Estimated by a model fitted to DFT

Formula & Theory & Remark & Work of separation [J/m²] \\
\hline
Pnma Ca₂SiO₄(100) deposited on Fm-3m AgBr(110) & ML-r²SCAN+rVV10 & - & 0.74 \\
Fm-3m Fe₃Si(111) deposited on I4₁md NbAs(103) & ML-r²SCAN+rVV10 & - & 3.1 \\
Fm-3m VN(100) deposited on Pnma GeSe(100) & ML-r²SCAN+rVV10 & this method failed a lab check: work of separation & 0.88 \\
P2₁3 RuSi(100) deposited on I4₁/amd YPO₄(110) & ML-r²SCAN+rVV10 & - & 0.72 \\
I4/mmm VNi₃(101) deposited on Pmn2₁ Cu₂MgSiSe₄(110) & ML-r²SCAN+rVV10 & this method failed a lab check: work of separation & 2.38 \\
Cmcm FeAl6(001) on Pm-3m ThRh3(110) & ML-r²SCAN+rVV10 & - & 5.27 \\
Fd-3m Bi₂Ru₂O₇(110) deposited on F-43m CdS(110) & ML-r²SCAN+rVV10 & this method failed a lab check: work of separation & 0.99 \\
Fd-3m Bi₂Ru₂O₇(100) deposited on P4₁32 Ta₃Al₂C(100) & ML-r²SCAN+rVV10 & - & 4.7 \\
Pm-3m HfRu(100) on Pnma PbCl2(100) & ML-r²SCAN+rVV10 & this method failed a lab check: work of separation & 1.72 \\
Im-3m Ir3Ge7(100) on F-43m GaSb(100) & ML-r²SCAN+rVV10 & this method failed a lab check: work of separation & 1.68 \\
P4/nmm BaHI(001) on Fm-3m PbTe(110) & ML-r²SCAN+rVV10 & - & 0.23 \\
Fm-3m Pd(111) deposited on P6/mmm TiB₂(10-11) & ML-r²SCAN+rVV10 & - & 4.18 \\